According to ML-r2SCAN+rVV10, triclinic C₆H₆As₂O₅ (space group P-1) has a mean electron mass of 3.4 m_e.

According to ML-r²SCAN, monoclinic Li₂TlRhO₄ (space group P2/m) has a mean electron mass of 0.67 m_e.

At the ML-r2SCAN+rVV10 level, triclinic C₉H₁₃ClN₂O₅ (space group P-1) shows a mean electron mass of 7.5 m_e.

At the ML-r²SCAN level, monoclinic Ca₂PH (space group P2₁/c) shows a mean electron mass of 1.07 m_e.

At the ML-r²SCAN level, monoclinic LaScGeO₅ (space group C2/c) shows a mean electron mass of 0.57 m_e.

At the ML-r²SCAN level, trigonal La₅Al₅Se₁₉ (space group P3m1) shows a mean electron mass of 1.18 m_e.

According to ML-r2SCAN+U, Sr4GaMoO8 (space group Cmmm) has a mean electron mass of 2.45 m_e.

At the ML-r2SCAN+rVV10 level, monoclinic Rb₂Tc₃Te₆ (space group C2/c) shows a mean electron mass of 1.86 m_e.

At the ML-r2SCAN+rVV10 level, triclinic C₄H₃₂N₂O₂₀P₄Ca (space group P-1) shows a mean electron mass of 0.69 m_e.

According to ML-r2SCAN+rVV10, triclinic BaNaCa₃Sb₃ (space group P-1) has a mean electron mass of 0.75 m_e.

According to ML-r²SCAN, monoclinic Na₂ZrMo₃O₁₂ (space group C2/c) has a mean electron mass of 4.0 m_e.

According to ML-r2SCAN+rVV10, orthorhombic Sc₃Zn₆Ga₂N₉ (space group Fdd2) has a mean electron mass of 0.267 m_e.